Formula & Space group & Method & c-axis refractive index at 589 nm \\
\hline
LiCaBr$_{3}$ & R3c, no. 161 & ML-r2SCAN+rVV10 shifted to the HSE06 gap & 1.81 \\
Ca12Ge3Bi6S2 & C2 & ML-r2SCAN shifted to the HSE06 gap+SOC & 3.80 \\
Cs3NaAg2H6 & P-3m1 & ML-r2SCAN shifted to the HSE06 gap & 1.88 \\
Ga$_{3}$O$_{3}$P & R$\bar{3}$m, no. 166 & ML-r2SCAN shifted to the HSE06 gap & 2.32 \\
Sr$_{2}$KO$_{2}$Cl & R$\bar{3}$m, no. 166 & ML-r2SCAN shifted to the HSE06 gap & 1.74 \\
Pb$_{3}$Ge$_{2}$Se$_{6}$ & R$\bar{3}$c, no. 167 & ML-r2SCAN+rVV10 shifted to the HSE06 gap & 4.43 \\
Gd$_{3}$SbO$_{7}$ & Cmcm, no. 63 & ML-r2SCAN shifted to the HSE06 gap & 2.00 \\
CsCdCrCl$_{6}$ & P312, no. 149 & ML-r2SCAN+U+rVV10 shifted to the HSE06 gap & 1.73 \\
Sr2ZrSe3F2 & Pnma & ML-r2SCAN shifted to the HSE06 gap & 2.44 \\
BaZr(NbO4)2 & P-3 & ML-r2SCAN shifted to the HSE06 gap & 1.92 \\
AgAl$_{3}$As$_{2}$Te$_{2}$ & P$\bar{4}$m2, no. 115 & ML-r2SCAN shifted to the HSE06 gap & 3.20 \\
RbNaOsO$_{3}$ & P6$_{3}$/m, no. 176 & ML-r2SCAN+rVV10 shifted to the HSE06 gap & 1.78 \\
Mg$_{2}$HgP$_{2}$ & Cmc2$_{1}$, no. 36 & ML-r2SCAN+rVV10 shifted to the HSE06 gap & 3.65 \\
RbNa$_{2}$CuS$_{2}$ & Pnnm, no. 58 & ML-r2SCAN+rVV10 shifted to the HSE06 gap & 2.02 \\
K2CoP & Cmcm & ML-r2SCAN+rVV10 shifted to the HSE06 gap & 3.52 \\
Ba$_{2}$Y$_{2}$Sn$_{4}$CO$_{15}$ & C2/c, no. 15 & ML-r2SCAN shifted to the HSE06 gap & 1.90 \\